Surrogate-model predictions

ceria (cerium dioxide) [Fm-3m], La(Ce)-P(O) associate
functional: estimated HSE06
complex binding energy (positive if bound) for (La(Ce)–P(O)) (q = +2) formed from La(Ce) (q = -1) + P(O) (q = +3): 0.97 eV

Ge (germanium), Ga(Ge)-Zn(Ge) associate
functional: ML-HSE06
complex binding energy (positive if bound) for (Ga(Ge)–Zn(Ge)) (q = -1) formed from Ga(Ge) (q = -1) + Zn(Ge) (q = -2) + 2 h⁺: -0.11 eV

tungstenite (tungsten disulfide) [P6_3/mmc], Ti(W)-K(i) associate
functional: estimated HSE06
remark: shallow levels aren't counted
(0/-1) level relative to the valence band maximum: 0.23 eV

MgO (magnesium oxide), Ti(Mg)-Ti(Mg) associate
functional: surrogate HSE06
complex binding energy (positive if bound) for (Ti(Mg)–Ti(Mg)) (q = +1) formed from Ti(Mg) (q = 0) + Ti(Mg) (q = +1): 0.42 eV

alpha-calcium fluoride, Hf(Ca)-Mn(i) associate
functional: ML-predicted HSE06
remark: shallow levels aren't counted
(+4/+3) level relative to the valence band maximum: 3.67 eV

Cu (copper), Cu-vacancy-assisted migration of Cu-site Sr
functional: ML-r²SCAN
migration barrier: 1.28 eV

4H-silicon carbide, Cr(C)-Mg(Si) associate
functional: surrogate HSE06
complex binding energy (positive if bound) for (Cr(C)–Mg(Si)) (q = -2) formed from Cr(C) (q = 0) + Mg(Si) (q = -2): 0.5 eV

cubic indium(III) oxide, Hf(In)-V(O) associate
functional: ML-predicted HSE06
complex binding energy (positive if bound) for neutral pair from neutral constituents: -0.56 eV

monoclinic HfO2 [P21/c], Ag on Hf's site next to C on O's site
functional: ML-estimated HSE06
remark: shallow levels aren't counted
(+5/+4) level relative to the valence band maximum: 1.03 eV

GaAs (gallium arsenide), F(i) migration, q=+1
functional: ML-estimated r²SCAN
migration barrier: 1.24 eV

sinoite (disilicon dinitride oxide), P(Si)-W(Si) associate
functional: estimated HSE06
remark: shallow levels aren't counted
(+3/+2) level's depth below the conduction band minimum: 5.26 eV

C [Fd-3m], interstitial Ni next to interstitial O
functional: ML-predicted HSE06
remark: shallow levels aren't counted
(0/-1) level relative to the valence band maximum: 3.93 eV

rutile germania, B(Ge)-P(O) associate
functional: surrogate HSE06
remark: shallow levels aren't counted
(+4/+2) level relative to the valence band maximum: 1.37 eV

rutile tin dioxide [P4_2/mnm], Fe(Sn)-Sb(Sn) associate
functional: ML-estimated HSE06
remark: shallow levels aren't counted
(+2/+1) level relative to the valence band maximum: 0.59 eV

alpha-quartz silica, I(O)-N(i) associate
functional: surrogate HSE06
complex binding energy (positive if bound) for (I(O)–N(i)) (q = +3) formed from I(O) (q = +1) + N(i) (q = +2): -1.07 eV

Al2O3 (aluminum oxide) [R-3c], Cr(i) migration, corundum, q=+1
functional: ML-r²SCAN
migration barrier: 3.23 eV